crystal & symmetry & case & method & remark & result \\
\hline
BeCd$_{4}$Se$_{5}$ & I$\bar{4}$ & - & ML-GW (G0W0@r²SCAN) & - & estimated lowest direct energy gap with spin–orbit effects 2.12 eV \\
InSeCl & P2$_{1}$/c & Au replacing In & ML-r²SCAN+rVV10, against HSE06's band edges & - & distance of the deepest charge transition level from the closer band edge 1.27 eV \\
AlMg$_{2}$SbO$_{6}$ & R3 & - & ML-r²SCAN+U and HSE06 & - & highest electromechanical coupling constant K² (thickness mode) 0.62 % \\
In$_{0.49}$Ga$_{0.33}$Sn$_{0.18}$O$_{1.59}$ glass & - & - & ML-r²SCAN with HSE06's shift & a learned potential made the glass; this method failed a lab check & real part of the refractive index at 633 nm 2.051 \\